Machine-learning estimates, not calculations

| Compound | Functional | Remark | Work of separation [J/m2] |
|---|---|---|---|
| Pnma Ca2Si(100) on R-3c Ga2O3(10-11) | ML-estimated r2SCAN+rVV10 | - | 2.4 |
| cubic GeTe (110) covered by Sr₂SnS₄ (100) | ML-estimated r2SCAN+rVV10 | - | 0.5 |
| RbErO₂ (101̄4) covered by RbHoSe₂ (101̄4) | ML-estimated r2SCAN+rVV10 | - | 0.7 |
| C2/m TaSb2(001) on P-31m CaSb2O6(11-20) | ML-estimated r2SCAN+rVV10 | this method failed a lab check: work of separation | 4.1 |
| PdCoO₂ (011̄2) covered by Co₂MnAl (110) | ML-estimated r2SCAN+rVV10 | - | 3 |
| tetragonal GeO₂ (110) covered by BaZrO₃ (100) | ML-estimated r2SCAN+rVV10 | - | 1.1 |
| GaP (111)A covered by trigonal Pr₂O₃ (0001) | ML-estimated r2SCAN+rVV10 | - | 1.4 |
| BiOI (001) covered by Bi₂O₂S (021) | ML-estimated r2SCAN+rVV10 | - | 0.2 |